At the ML-r2SCAN+U level, ordered Na0.25Li0.75ErO2 (space group I4/mmm) shows a zero point energy of 58.9 meV/atom.
According to ML-DFT-r2SCAN, Y3AuO6 (space group P-1) has a zero point energy of 60.8 meV/atom.